These calculated values have been blurred a little, so none is exact

[approximate HSE06] β-Ga2O3 [C2/m], vacancy on the O site: +2/0 level, VBM-referenced = 2.84 eV